ML-HSE06 gives a neutral O vacancy in Ga2B4O9 (C2/m) (O-rich) an E_f of 5.0 eV.
ML-r²SCAN predicts that a neutral aluminum vacancy (V_Al) in SrCaIrAl (R3m, rhombohedral) (Al-rich) has an E_f of 2.1 eV.
ML-r²SCAN predicts that a neutral Ge vacancy in Ta4CuGe (I422) (Ge-rich) has an E_f of 3.5 eV.
ML-r²SCAN predicts that a neutral iridium vacancy (V_Ir) in Hf2TaIr (P4/mmm, tetragonal) (Ir-rich) has an E_f of 3.0 eV.
ML-r²SCAN gives a neutral oxygen vacancy (V_O) in EuInO (P4/nmm, tetragonal) (O-rich) an E_f of 5.5 eV.
ML-r²SCAN gives a neutral nitrogen vacancy (V_N) in ZnAl3GeN5 (P2_1, monoclinic) (N-rich) an E_f of 4.5 eV.
ML-r²SCAN gives a neutral oxygen vacancy (V_O) in PbMgCdO4 (P4_122, tetragonal) (O-rich) an E_f of 2.3 eV.
ML-r²SCAN predicts that a neutral Bi vacancy in Sr2Bi2O7 (Imma) (Bi-rich) has an E_f of 8.0 eV.